Machine-learning estimates, not calculations

With estimated r2SCAN+rVV10, we obtain for a CoSi2(111)/TaP(101) junction an ideal work of separation of 2.9 J m⁻².
With estimated r2SCAN+rVV10, we obtain for an Ac(100)/MoB2(01-12) junction an ideal work of separation of 2.7 J m⁻².
With estimated r2SCAN+rVV10, we obtain for a Na(100)/BaMoO4(001) junction (remark: this method failed a lab check: work of separation) an ideal work of separation of 0.4 J m⁻².
Calculations on a Nb3Si2(110)/PrPt2(111) junction with estimated r2SCAN+rVV10 yield an ideal work of separation of 3.8 J m⁻².
Calculations on a β-Co(100)/Co2MnGa(111) junction with estimated r2SCAN+rVV10 yield an ideal work of separation of 4.9 J m⁻².
With estimated r2SCAN+rVV10, we obtain for Fm-3m Pd(100) on P-1 Bi4O7(010) (remark: this method failed a lab check: work of separation) an ideal work of separation of 1.2 J m⁻².
Calculations on the Sn-ended Zr2SnC(0001) (211 MAX structure)–Ir(001) interface with estimated r2SCAN+rVV10 (remark: this method has passed no lab check, and failed one on pairs that react) yield an ideal work of separation of 4.3 J m⁻².
Calculations on a Sc2S3(001)/CdZnTe2(112) [zincblende (110)] junction with estimated r2SCAN+rVV10 yield an ideal work of separation of 0.4 J m⁻².